Q: What does ML-r2SCAN give for a Ni3Mo gate on alumina, with 7 interfacial O atoms per nm² (remark: a learned potential made the glass)?
A: The rigid work of separation is 2.04 J/m^2.

Task: estimate the ML-r2SCAN result for a largely disordered Ca3W gate on zirconia, with 4.5 interfacial O atoms per nm² (remark: a learned potential made the glass; this method failed a lab check).
Answer: metal gate effective work function 3.47 eV